Surrogate-model predictions

At the ML-estimated r²SCAN+rVV10 level, orthorhombic IrSi(010)/cubic Co2MnGa(110) shows a work of interfacial separation of 3.95 J m⁻². According to ML-estimated r²SCAN+rVV10, hexagonal Sr(10-10)/hexagonal Ho(0001) has a work of interfacial separation of 1.43 J m⁻². According to ML-estimated r²SCAN+rVV10, P63/mmc MnTe(0001) on P-421m BaS3(101) has a work of interfacial separation of 0.73 J m⁻². According to ML-estimated r²SCAN+rVV10, CaF2-type NiSi2(111)/orthorhombic MoO3(100) (remark: this method failed a lab check: work of separation) has a work of interfacial separation of 1.41 J m⁻². According to ML-estimated r²SCAN+rVV10, a Pt3Sn(111) coating on Si-terminated W5Si3(110) (remark: this method has passed no lab check, and failed one on pairs that react) has a work of separation (WoS) of 2.91 J m⁻². At the ML-estimated r²SCAN+rVV10 level, hexagonal Ru(10-10)/trigonal CaMg2N2(10-11) (remark: this method failed a lab check: work of separation) shows a work of interfacial separation of 1.86 J m⁻². At the ML-estimated r²SCAN+rVV10 level, a Pb(111) coating on LiCl(001) (remark: this method failed a lab check: a work of adhesion's change between two substrates) shows a work of separation (WoS) of 0.27 J m⁻². At the ML-estimated r²SCAN+rVV10 level, CuZn(110) on TaC(001) (rock salt structure) (remark: this method has passed no lab check, and failed one on pairs that react) shows a work of separation (WoS) of 2.03 J m⁻². At the ML-estimated r²SCAN+rVV10 level, Fm-3m NaBr(110) on P21/c SrBiO3(011) shows a work of interfacial separation of 0.55 J m⁻². According to ML-estimated r²SCAN+rVV10, Pm-3m Ca3PN(110) on Fm-3m Rb2PtCl6(110) has a work of interfacial separation of 1.11 J m⁻². At the ML-estimated r²SCAN+rVV10 level, Im-3m Li(110) on P4/nmm BiOBr(001) (remark: this method failed a lab check: work of separation) shows a work of interfacial separation of 0.78 J m⁻². According to ML-estimated r²SCAN+rVV10, Fm-3m Rh(100) on Fm-3m Li2O(111) (remark: this method failed a lab check: work of separation) has a work of interfacial separation of 1.09 J m⁻². At the ML-estimated r²SCAN+rVV10 level, Pmmn TaNi3(010) on C2/c LaNbO4(22-1) (remark: this method failed a lab check: work of separation) shows a work of interfacial separation of 1.74 J m⁻². According to ML-estimated r²SCAN+rVV10, monoclinic Pd7Se2(001)/CrVO4-type InVO4(011) (remark: this method failed a lab check: work of separation) has a work of interfacial separation of 1.13 J m⁻². At the ML-estimated r²SCAN+rVV10 level, cubic TbHg(111)/cubic LaB6(111) shows a work of interfacial separation of 2.16 J m⁻². At the ML-estimated r²SCAN+rVV10 level, marcasite-type OsSb2(010)/orthorhombic CuSbS2(001) shows a work of interfacial separation of 0.84 J m⁻². At the ML-estimated r²SCAN+rVV10 level, CrB-type TaB(010)/hexagonal Ti2AlC(0001) shows a work of interfacial separation of 5.44 J m⁻². At the ML-estimated r²SCAN+rVV10 level, α-Ti3AlC2(0001)/cubic Fe4N(100) shows a work of interfacial separation of 4.17 J m⁻². At the ML-estimated r²SCAN+rVV10 level, hexagonal Ho(10-10)/tetragonal TiGa3(101) shows a work of interfacial separation of 3.14 J m⁻². According to ML-estimated r²SCAN+rVV10, cubic LaPd3(110)/orthorhombic Ba2ZnAs2(110) (remark: this method failed a lab check: work of separation) has a work of interfacial separation of 1.57 J m⁻². At the ML-estimated r²SCAN+rVV10 level, body-centered cubic Ta(111)/cubic YMg(111) shows a work of interfacial separation of 3.02 J m⁻². At the ML-estimated r²SCAN+rVV10 level, hexagonal Ti(10-10)/orthorhombic InPO4(112) (remark: this method failed a lab check: work of separation) shows a work of interfacial separation of 3.16 J m⁻². At the ML-estimated r²SCAN+rVV10 level, Pm-3n Mo3Si(110) on P-43m Cu3NbSe4(110) (remark: this method failed a lab check: work of separation) shows a work of interfacial separation of 2.7 J m⁻². At the ML-estimated r²SCAN+rVV10 level, Cmcm Y3Ge4(001) on Cmcm SrSn(111) shows a work of interfacial separation of 1.3 J m⁻². At the ML-estimated r²SCAN+rVV10 level, body-centered cubic Na(111)/cubic Li2Te(111) (remark: this method failed a lab check: work of separation) shows a work of interfacial separation of 0.34 J m⁻². According to ML-estimated r²SCAN+rVV10, cubic LaCd(100)/rhombohedral Sb(0001) has a work of interfacial separation of 1.64 J m⁻². At the ML-estimated r²SCAN+rVV10 level, Fd-3m LaRu2(111) on Pnma BaCu2S2(001) (remark: this method failed a lab check: work of separation) shows a work of interfacial separation of 2.71 J m⁻². At the ML-estimated r²SCAN+rVV10 level, Fm-3m PbSe(111) on Cmcm AgCuS(001) shows a work of interfacial separation of 0.45 J m⁻². At the ML-estimated r²SCAN+rVV10 level, orthorhombic CrB(010)/rhombohedral PtTe(0001) shows a work of interfacial separation of 2.31 J m⁻². According to ML-estimated r²SCAN+rVV10, cubic TiRu(111)/cubic Laves phase LuIr2(100) has a work of interfacial separation of 4.52 J m⁻². At the ML-estimated r²SCAN+rVV10 level, orthorhombic BaPd(010)/monoclinic Al2O3(100) (remark: this method failed a lab check: work of separation) shows a work of interfacial separation of 0.47 J m⁻². According to ML-estimated r²SCAN+rVV10, Fm-3m TiC(100) on R-3m CuFeO2(01-12) (remark: this method failed a lab check: work of separation) has a work of interfacial separation of 2.22 J m⁻².